ML estimates for known or invented materials.

crystal & symmetry & system & theory & remark & (+1/0) level relative to the valence band maximum [eV] \\
\hline
Cu2HfO3 & P-62m & Cr on Hf's site & ML-HSE & further charges may be stable & 0.01 \\
MgSe & P6$_{3}$mc & Co atom occupying a Mg lattice site & ML-r²SCAN+rVV10 with HSE06 band edges & further charges may be stable & 0.46 \\
Sr2Zn2As3 & C2/m & Ge on As's site & ML-DD-RSH-CAM & further charges may be stable & 0.01 \\
Sr$_{9}$Te$_{5}$O$_{22}$ & P$\bar{1}$ & Sr monovacancy & ML-DD-RSH-CAM & further charges may be stable & 0.96 \\
LuWN3 & P21/m & interstitial N & ML-DD-RSH-CAM & further charges may be stable & 1.60 \\
Ag$_{4}$Rb$_{2}$S$_{3}$ & C2/m & Br atom occupying a S lattice site & ML-DD-RSH-CAM & further charges may be stable & 1.29 \\
Cu2InGaO4 & P-3m1 & Nb on Cu's site & ML-r²SCAN with HSE06 band edges & further charges may be stable & 1.55 \\
Si & Fd$\bar{3}$m & Zn on a lattice site & ML-HSE & further charges may be stable & 0.07 \\
LaHSe & P6$_{3}$/mmc & antisite Se on the H sublattice & ML-HSE & further charges may be stable & 2.15 \\
YB3O6 & Ibam & Ta on Y's site & ML-HSE & further charges may be stable & 4.33 \\
ordered SnTe$_{0.25}$S$_{0.75}$ & P$\bar{1}$ & Y atom occupying a Sn lattice site & ML-HSE & further charges may be stable & 0.99 \\
MnAlSi & I4mm & P on Si's site & ML-r²SCAN with HSE06 band edges & further charges may be stable & 1.67 \\
beta-Ba$_{3}$YB$_{3}$O$_{9}$ & - & O monovacancy & ML-DD-RSH-CAM & further charges may be stable & 5.00 \\
orthorhombic perovskite ScYO$_{3}$ & - & C atom occupying an O lattice site & ML-HSE & further charges may be stable & 3.08 \\
Al$_{3}$LiCs$_{2}$F$_{12}$ & R$\bar{3}$m & K atom occupying a Cs lattice site & ML-r²SCAN with HSE06 band edges & further charges may be stable & 2.40 \\
ordered In$_{0.75}$Ga$_{0.25}$As & P$\bar{4}$3m & H in an interstitial position & ML-DD-RSH-CAM & further charges may be stable & 0.63 \\
TeSe$_{2}$ & R$\bar{3}$m & Li in an interstitial position & ML-r²SCAN+rVV10 with HSE06 band edges & further charges may be stable & 0.38 \\
AuNa$_{2}$Sb & Cmcm & Nd atom occupying an Au lattice site & ML-HSE & further charges may be stable; 4f levels left out & 0.51 \\
BaCaTe4 & P4/nbm & At on Te's site & ML-DD-RSH-CAM & further charges may be stable & 0.09 \\
HfPuSr$_{2}$O$_{6}$ & C2/m & O monovacancy & ML-DD-RSH-CAM & further charges may be stable & 3.94 \\
AlInTe$_{3}$ & Cc & Sn atom occupying an In lattice site & ML-HSE & further charges may be stable & 0.83 \\
MgAg$_{2}$SiTe$_{3}$S & Cm & Te monovacancy & ML-DD-RSH-CAM & further charges may be stable & 0.54 \\
C2H5NaO6P2Zn & P21/c & Al on O's site & ML-r²SCAN+rVV10 with HSE06 band edges & further charges may be stable & 3.26 \\
NbLi$_{3}$Te$_{4}$ & P$\bar{4}$3m & antisite Nb on the Li sublattice & ML-DD-RSH-CAM & further charges may be stable & 1.65 \\